Estimates from a network trained on simulations for known or invented materials:

Ta3Mo2Pt (P4/mmm) was studied in ML-HSE, where its predicted E_g equals 0.00 eV. TaTi2NiB7Pd (C2/m) was studied in ML-r²SCAN, where its plasma energy equals 3.03 eV. LiCu(MoO4)(OH) (P21/m) was studied in ML-r²SCAN, where its electron effective mass equals 12.4 m0. Within ML-r2SCAN+rVV10 with HSE06 band edges, molybdenum (110)/α-silicon nitride-structured silicon nitride (10−10) is found to have an n-type Schottky barrier of 3.63 eV. Within ML-r²SCAN, Ba8PdAgAu2 (P2/m) is found to have a bulk modulus B of 15.1 GPa. Zn0.25Cd0.75S0.5Te0.5/AlSb on GaSb(001) was studied in ML-HSE06+SOC (remark: this method failed a lab check), where its barrier height for electrons going from the first layer to the second layer equals 0.88 eV. Within ML-r²SCAN, AlMgRh2 (Fm-3m) is found to have a plasma energy of 6.40 eV. Lu3Al2Fe6Ge19C3 (P3m1) was studied in ML-r²SCAN, where its bulk modulus B equals 109 GPa. Zn0.0625Cd0.9375Te/CdTe on CdSe0.125Te0.875(001) was studied in ML-HSE06+SOC (remark: this method failed a lab check), where its barrier height for holes going from the first layer to the second layer equals 0.00 eV. Within ML-r²SCAN, amorphous Ni74Sr26 (remark: a learned potential made the glass) is found to have a formation energy E_f of 0.07 eV per atom. K2MgHf2Te6 (C2/m) (at 300 K) was studied in ML-r2SCAN+rVV10, where its κ_lat without phonon-isotope scattering equals 1.27 W/(m K). Pt(111) on GeO2(110) (rutile structure) was studied in ML-r2SCAN+rVV10 with HSE06 band edges, where its n-type Schottky barrier equals 0.97 eV. amorphous 66.7B2O3–26.7GeO2–6.7TiO2 (mol%) was studied in ML-r²SCAN (remark: a learned potential made the glass), where its static dielectric constant equals 4.03. Within ML-r2SCAN+rVV10 and HSE06, Mg10MnZnSe12 (C2/m) is found to have a static dielectric constant κ of 18.3. The (010) surface of Rb3PO4 (Pnma) was studied in ML-r²SCAN, where its surface energy σ equals 0.35 J m-2. Within ML-r2SCAN+rVV10, potassium (110)/vanadium pentoxide (001) (remark: this method failed a lab check) is found to have a work of separation W_sep of 1.95 J m-2.